# Values estimated by a neural network for known or invented materials (not first-principles results)

CdGe6Te7 (R3m, #160), nickel substituting for cadmium, Δμ at the growth limit of lowest defect ΔH_f / ML-r2SCAN with HSE06 band edges (remark: further charges may be stable) / defect formation energy at the valence band maximum (q = 0): 0.56 eV
Ca4SiN4 (P21/c, #14), aluminum substituting for silicon, Δμ at the growth limit of lowest defect ΔH_f / ML-r2SCAN with HSE06 band edges (remark: further charges may be stable) / defect formation energy at the valence band maximum (q = 0): 1.18 eV
ordered PbHf0.25Ti0.75O3 (I4mm, #107), nitrogen substituting for oxygen, Δμ at the growth limit of lowest defect ΔH_f / ML-r2SCAN with HSE06 band edges (remark: further charges may be stable) / defect formation energy at the valence band maximum (q = 0): 3.47 eV
AlPS4 (P-42c), Mg on Al's site, in the growth that favours it most / ML-r2SCAN+rVV10 with HSE06 band edges (remark: further charges may be stable) / defect formation energy at the valence band maximum (q = 0): 1.45 eV
YMo2SbO9 (C2/c, #15), chlorine substituting for oxygen, Δμ at the growth limit of lowest defect ΔH_f / ML-r2SCAN with HSE06 band edges (remark: further charges may be stable) / defect formation energy at the valence band maximum (q = 0): 1.49 eV
CsRbGeTeS2 (C2/m, #12), sulfur-on-rubidium antisite defect, Δμ at the growth limit of lowest defect ΔH_f / ML-r2SCAN+rVV10 with HSE06 band edges (remark: further charges may be stable) / defect formation energy at the valence band maximum (q = 0): 1.53 eV
Zn5Te4Se (Imm2), Se on Te's site, in the growth that favours it most / ML-r2SCAN+rVV10 with HSE06 band edges (remark: further charges may be stable) / defect formation energy at the valence band maximum (q = 0): 0.03 eV
Ba3Zr2O7 (I4/mmm, #139), chlorine substituting for oxygen, Δμ at the growth limit of lowest defect ΔH_f / ML-r2SCAN with HSE06 band edges (remark: further charges may be stable) / defect formation energy at the valence band maximum (q = 0): 2.27 eV
ZnSb2O6 (zinc antimonate) (P42/mnm, #136), nitrogen substituting for oxygen, Δμ at the growth limit of lowest defect ΔH_f / ML-r2SCAN with HSE06 band edges (remark: further charges may be stable) / defect formation energy at the valence band maximum (q = 0): 3.35 eV
AgSbS2 (silver antimony sulfide) (C2/c, #15), gallium substituting for antimony, Δμ at the growth limit of lowest defect ΔH_f / ML-r2SCAN with HSE06 band edges (remark: further charges may be stable) / defect formation energy at the valence band maximum (q = 0): 1.08 eV
Y2WO6 (yttrium oxytungstate) (P212121, #19), fluorine substituting for oxygen, Δμ at the growth limit of lowest defect ΔH_f / ML-r2SCAN with HSE06 band edges (remark: further charges may be stable) / defect formation energy at the valence band maximum (q = 0): 0.88 eV
Hf2TiS6 (C2/m), Mo on Hf's site, in the growth that favours it most / ML-r2SCAN+rVV10 with HSE06 band edges (remark: further charges may be stable) / defect formation energy at the valence band maximum (q = 0): 0.72 eV
CaCr2Se4 (P2/m, #10), chromium monovacancy, Δμ at the growth limit of lowest defect ΔH_f / ML-r2SCAN with HSE06 band edges (remark: further charges may be stable) / defect formation energy at the valence band maximum (q = 0): 1.88 eV
Sr2SiO4 (strontium orthosilicate) (P21/c, #14), samarium substituting for strontium, Δμ at the growth limit of lowest defect ΔH_f / ML-r2SCAN with HSE06 band edges (remark: further charges may be stable) / defect formation energy at the valence band maximum (q = 0): 1.61 eV
ordered ZnTe0.25Se0.75 (P-43m, #215), gadolinium substituting for zinc, Δμ at the growth limit of lowest defect ΔH_f / ML-r2SCAN+rVV10 with HSE06 band edges (remark: further charges may be stable) / defect formation energy at the valence band maximum (q = 0): 2.20 eV
BaP10 (Cmc21, #36), sulfur substituting for phosphorus, Δμ at the growth limit of lowest defect ΔH_f / ML-r2SCAN with HSE06 band edges (remark: further charges may be stable) / defect formation energy at the valence band maximum (q = 0): 1.31 eV
Mg3CdTe4 (P-43m), Cd on Mg's site, in the growth that favours it most / ML-r2SCAN+rVV10 with HSE06 band edges (remark: further charges may be stable) / defect formation energy at the valence band maximum (q = 0): -0.02 eV
BN (boron nitride) (P63mc, #186), silicon substituting for nitrogen, Δμ at the growth limit of lowest defect ΔH_f / ML-r2SCAN with HSE06 band edges (remark: further charges may be stable) / defect formation energy at the valence band maximum (q = 0): 8.44 eV
Sr5Sn2As6 (Pbam, #55), native tin interstitial, Δμ at the growth limit of lowest defect ΔH_f / ML-r2SCAN+rVV10 with HSE06 band edges (remark: further charges may be stable) / defect formation energy at the valence band maximum (q = 0): 2.61 eV
Ag2CdSiTeSe3 (Cm, #8), fluorine substituting for tellurium, Δμ at the growth limit of lowest defect ΔH_f / ML-r2SCAN+rVV10 with HSE06 band edges (remark: further charges may be stable) / defect formation energy at the valence band maximum (q = 0): 1.78 eV
ordered W0.5Mo0.5Se2 (P-3m1, #164), tungsten monovacancy, Δμ at the growth limit of lowest defect ΔH_f / ML-r2SCAN+rVV10 with HSE06 band edges (remark: further charges may be stable) / defect formation energy at the valence band maximum (q = 0): 3.54 eV
InAl2P3 (Cc, #9), aluminum-on-indium antisite defect, Δμ at the growth limit of lowest defect ΔH_f / ML-r2SCAN+rVV10 with HSE06 band edges (remark: further charges may be stable) / defect formation energy at the valence band maximum (q = 0): 0.04 eV
CaMg6ZrSi2H8 (C2, #5), chromium substituting for magnesium, Δμ at the growth limit of lowest defect ΔH_f / ML-r2SCAN with HSE06 band edges (remark: further charges may be stable) / defect formation energy at the valence band maximum (q = 0): 1.41 eV
Zn3Se2S (Cc, #9), nitrogen substituting for selenium, Δμ at the growth limit of lowest defect ΔH_f / ML-r2SCAN with HSE06 band edges (remark: further charges may be stable) / defect formation energy at the valence band maximum (q = 0): 2.91 eV
Ag2MgGeSe2S2 (C2, #5), copper substituting for magnesium, Δμ at the growth limit of lowest defect ΔH_f / ML-r2SCAN with HSE06 band edges (remark: further charges may be stable) / defect formation energy at the valence band maximum (q = 0): 0.48 eV
YSi3N5 (P212121), C on N's site, in the growth that favours it most / ML-r2SCAN with HSE06 band edges (remark: further charges may be stable) / defect formation energy at the valence band maximum (q = 0): 2.39 eV
ScTaO4 (scandium tantalate) (P2/c, #13), vanadium substituting for scandium, Δμ at the growth limit of lowest defect ΔH_f / ML-r2SCAN with HSE06 band edges (remark: further charges may be stable) / defect formation energy at the valence band maximum (q = 0): 0.16 eV
TlLuTe2 (R-3m, #166), bismuth substituting for tellurium, Δμ at the growth limit of lowest defect ΔH_f / ML-r2SCAN+rVV10 with HSE06 band edges (remark: further charges may be stable) / defect formation energy at the valence band maximum (q = 0): 0.84 eV
CuGaTeSe (Cc, #9), zirconium substituting for copper, Δμ at the growth limit of lowest defect ΔH_f / ML-r2SCAN+rVV10 with HSE06 band edges (remark: further charges may be stable) / defect formation energy at the valence band maximum (q = 0): 3.57 eV
SbO(AsO4) (P212121), N on O's site, in the growth that favours it most / ML-r2SCAN with HSE06 band edges (remark: further charges may be stable) / defect formation energy at the valence band maximum (q = 0): 4.07 eV
Nb2WO8 (Cm), N on O's site, in the growth that favours it most / ML-r2SCAN with HSE06 band edges (remark: further charges may be stable) / defect formation energy at the valence band maximum (q = 0): 3.66 eV
ordered Ga0.25Al0.75Sb (P-43m, #215), carbon substituting for antimony, Δμ at the growth limit of lowest defect ΔH_f / ML-r2SCAN+rVV10 with HSE06 band edges (remark: further charges may be stable) / defect formation energy at the valence band maximum (q = 0): 2.29 eV